# Estimates from a network trained on simulations for known or invented materials (not first-principles results)

orthorhombic HfPtZn (No. 63) by ML-r²SCAN → stiffness coefficient c$_{13}$ 128 GPa
monoclinic C$_{6}$H$_{10}$N$_{2}$K$_{2}$O$_{10}$S$_{2}$Zn (No. 14) by ML-r2SCAN+rVV10 → stiffness coefficient c$_{13}$ 20 GPa
hexagonal BaCdGe (No. 194) by ML-r²SCAN → stiffness coefficient c$_{13}$ 23 GPa
tetragonal LaNbSi$_{3}$ (No. 107) by ML-r²SCAN → stiffness coefficient c$_{13}$ 73 GPa
orthorhombic La$_{2}$FeRhSi$_{4}$ (No. 38) by ML-r²SCAN → stiffness coefficient c$_{13}$ 69 GPa
tetragonal BaIr$_{2}$Sn$_{2}$ (No. 139) by ML-r²SCAN → stiffness coefficient c$_{13}$ 67 GPa
Ag2SrSiTe4 (I-4) by ML-r2SCAN+rVV10 → stiffness coefficient c$_{13}$ 32 GPa
tetragonal VP$_{7}$Pd$_{40}$Au$_{8}$ (No. 123) by ML-r²SCAN → stiffness coefficient c$_{13}$ 150 GPa
tetragonal Tm$_{6}$Mg$_{9}$Pd$_{4}$Rh$_{2}$ (No. 123) by ML-r²SCAN → stiffness coefficient c$_{13}$ 58 GPa
orthorhombic Mn$_{2}$IrCuAl$_{4}$ (No. 38) by ML-r²SCAN → stiffness coefficient c$_{13}$ 74 GPa
YVMgAu2 (Pm) by ML-r²SCAN → stiffness coefficient c$_{13}$ 67 GPa
tetragonal TiY$_{4}$Ga$_{3}$ (No. 139) by ML-r²SCAN → stiffness coefficient c$_{13}$ 55 GPa